Estimates for ideal, clean interfaces

Crystal & Method & Remark & Work of separation [J/m²] \\
\hline
P6/mmm CoSn(10-10) on Pnma Pt2Ge3(001) & estimated r2SCAN+rVV10 & - & 2.36 \\
cubic GaN (111)A/trigonal MgO$_{2}$H$_{2}$ (0001) interface & estimated r2SCAN+rVV10 & - & 0.51 \\
defect chalcopyrite ZnIn$_{2}$Te$_{4}$ (100)/tetragonal Ba$_{2}$PbO$_{4}$ (001) interface & estimated r2SCAN+rVV10 & - & 0.37 \\
tetragonal NbPd$_{3}$ (101)/hexagonal PbI$_{2}$ (0001) interface & estimated r2SCAN+rVV10 & this method failed a lab check: work of separation & 1.12 \\
monoclinic HgCdO$_{2}$ (100)/trigonal Sm$_{2}$O$_{2}$S (0001) interface & estimated r2SCAN+rVV10 & - & 0.99 \\
trigonal SiO$_{2}$ (10$\bar{1}$1)/cubic BP (110) interface & estimated r2SCAN+rVV10 & - & 1.89 \\
orthorhombic K$_{2}$Se$_{3}$ (010)/orthorhombic CoAsS (100) interface & estimated r2SCAN+rVV10 & - & 0.94 \\
L12 VRh$_{3}$ (111)/β′-NbRu (101) interface & estimated r2SCAN+rVV10 & - & 5.12 \\
hexagonal Ti$_{2}$AlC (0001)/monoclinic Ta$_{6}$S (10$\bar{1}$) interface & estimated r2SCAN+rVV10 & - & 4.03 \\
hexagonal SrPd$_{5}$ (10$\bar{1}$0)/tetragonal GeO$_{2}$ (101) interface & estimated r2SCAN+rVV10 & this method failed a lab check: work of separation & 1.99 \\
C15 LuIr$_{2}$ (111)/hexagonal Mo$_{2}$GaC (0001) interface & estimated r2SCAN+rVV10 & - & 5.52 \\
cubic C (100)/cubic Xe (111) interface & estimated r2SCAN+rVV10 & - & 0.53 \\
rhombohedral Bi (01$\bar{1}$5)/rhombohedral Ni$_{3}$C (01$\bar{1}$2) interface & estimated r2SCAN+rVV10 & - & 2.37 \\
fcc Al (110)/orthorhombic Sr$_{3}$As$_{4}$ (110) interface & estimated r2SCAN+rVV10 & this method failed a lab check: work of separation & 0.94 \\
γ′-Cu$_{3}$Al (001)/WC-type MoP (10$\bar{1}$1) interface & estimated r2SCAN+rVV10 & - & 3.63 \\
tetragonal YB$_{4}$ (110)/bcc Na (100) interface & estimated r2SCAN+rVV10 & - & 1.72 \\